Output of a DFT surrogate for possibly hypothetical materials (not first-principles results).

compound; space group; functional; predicted E_g [eV]
BaTa5Nb3Ag6O24; I4/mcm, #140; ML-evGW0; 3.1
Na6BeCu2Sn3O12; P-1, #2; ML-HSE06 hybrid DFT; 3.6
C24H20O4PTc; I-4, #82; ML-HSE06 hybrid DFT; 4.2
LiMnIrH6; F-43m, #216; ML-HSEsol; 3.8